# ML estimates for possibly hypothetical materials (not first-principles results)

[ML-r2SCAN with HSE06 band edges] WY2O6 [P212121, no. 19], H_i defect (remark: further charges may be stable): acceptor ionization energy (0/1-) = 4.51 eV
[ML-r2SCAN with HSE06 band edges] SnRhS [P21/c, no. 14], N_S defect (remark: further charges may be stable): acceptor ionization energy (0/1-) = 0.11 eV
[ML-r2SCAN with HSE06 band edges] SiAs2O7 [P63/m], Si vacancy (remark: further charges may be stable): acceptor ionization energy (0/1-) = 2.48 eV
[ML-HSE06] GeS2 [I-42d, no. 122], P_S defect (remark: further charges may be stable): acceptor ionization energy (0/1-) = 1.90 eV
[ML-r2SCAN+rVV10 with HSE06 band edges] MoSeS [P-3m1, no. 164], S_Mo defect (remark: further charges may be stable): acceptor ionization energy (0/1-) = 0.68 eV
[ML-r2SCAN with HSE06 band edges] Zn2GdLaSb2O2 [P4mm, no. 99], v_O defect (remark: further charges may be stable): acceptor ionization energy (0/1-) = 0.74 eV
[ML-HSE06] RbGa3 [I-4m2], interstitial H (remark: further charges may be stable): acceptor ionization energy (0/1-) = 0.40 eV
[ML-HSE06] YKP2O7 [P21/c, no. 14], Cu_i defect (remark: further charges may be stable): acceptor ionization energy (0/1-) = 5.45 eV
[ML-DD-RSH-CAM] RuPSe [P21/c, no. 14], N_Se defect (remark: further charges may be stable): acceptor ionization energy (0/1-) = 0.38 eV
[ML-r2SCAN+rVV10 with HSE06 band edges] InAgGeTe4 [I-4, no. 82], Ni_In defect (remark: further charges may be stable): acceptor ionization energy (0/1-) = 0.28 eV
[ML-r2SCAN+rVV10 with HSE06 band edges] ScSr3P3 [Pnma, no. 62], v_Sr defect (remark: further charges may be stable): acceptor ionization energy (0/1-) = 0.38 eV
[ML-DD-RSH-CAM] Al4HfO8 [C2/m], Mn on Hf's site (remark: further charges may be stable): acceptor ionization energy (0/1-) = 3.04 eV
[ML-DD-RSH-CAM] MgHgSn2As4 [I-4], Ge on As's site (remark: further charges may be stable): acceptor ionization energy (0/1-) = 0.16 eV
[ML-r2SCAN+rVV10 with HSE06 band edges] GeSe2 [I-42d, no. 122], vanadium at the Ge position (remark: further charges may be stable): acceptor ionization energy (0/1-) = 1.30 eV
[ML-r2SCAN] SiO2 [P3221, no. 154], B_Si defect (remark: further charges may be stable): acceptor ionization energy (0/1-) = 2.61 eV
[ML-r2SCAN with HSE06 band edges] WAlLa2N5 [Cc, no. 9], Zr_La defect (remark: further charges may be stable): acceptor ionization energy (0/1-) = 2.93 eV
[ML-HSE06] CuLaGeSe3 [Cc, no. 9], v_Cu defect (remark: further charges may be stable): acceptor ionization energy (0/1-) = 0.04 eV
[ML-HSE06] C11H17N5O [P-1, no. 2], v_H defect (remark: further charges may be stable): acceptor ionization energy (0/1-) = 2.92 eV
[ML-DD-RSH-CAM] CdMgTeSe [I212121, no. 24], v_Cd defect (remark: further charges may be stable): acceptor ionization energy (0/1-) = 1.19 eV
[ML-r2SCAN with HSE06 band edges] GaCd2CuS4 [I-4, no. 82], v_Cu defect (remark: further charges may be stable): acceptor ionization energy (0/1-) = 0.12 eV
[ML-HSE06] Sn3Cu3Y3Te9S [Pm-3, no. 200], v_Cu defect (remark: further charges may be stable): acceptor ionization energy (0/1-) = 0.00 eV
[ML-DD-RSH-CAM] CdCuAgSiS4 [I-4, no. 82], N_S defect (remark: further charges may be stable): acceptor ionization energy (0/1-) = 1.54 eV
[ML-DD-RSH-CAM] ordered Hf0.75Ti0.25O2 [I-42m, no. 121], W_Hf defect (remark: further charges may be stable): acceptor ionization energy (0/1-) = 4.89 eV
[ML-r2SCAN with HSE06 band edges] TaMg2N3 [C2/m, no. 12], Mg_Ta defect (remark: further charges may be stable): acceptor ionization energy (0/1-) = 0.00 eV
[ML-HSE06] C16H20Mo6N6O22Zn [P-1], O vacancy (remark: further charges may be stable): acceptor ionization energy (0/1-) = 3.40 eV
[ML-r2SCAN with HSE06 band edges] CaIn2O4 [Fd-3m], Al on In's site (remark: further charges may be stable): acceptor ionization energy (0/1-) = 4.28 eV
[ML-r2SCAN+rVV10 with HSE06 band edges] CuKCsAs [P21/m, no. 11], Sr_Cs defect (remark: further charges may be stable): acceptor ionization energy (0/1-) = 1.63 eV
[ML-r2SCAN+rVV10 with HSE06 band edges] NbCs3Se4 [Pnma, no. 62], Ti_Nb defect (remark: further charges may be stable): acceptor ionization energy (0/1-) = 0.95 eV
[ML-r2SCAN+rVV10 with HSE06 band edges] Se16Rb12Na2O6 [P21/c, no. 14], v_Rb defect (remark: further charges may be stable): acceptor ionization energy (0/1-) = 0.76 eV
[ML-r2SCAN+rVV10 with HSE06 band edges] NaYS4 [P4/nbm], Ca on Na's site (remark: further charges may be stable): acceptor ionization energy (0/1-) = 1.75 eV
[ML-r2SCAN+rVV10 with HSE06 band edges] ordered Ga0.75Al0.25Sb [P-43m, no. 215], Mg_Ga defect (remark: further charges may be stable): acceptor ionization energy (0/1-) = 0.01 eV
[ML-HSE06] Al2Cu2Se3S [C2, no. 5], v_Cu defect (remark: further charges may be stable): acceptor ionization energy (0/1-) = 0.09 eV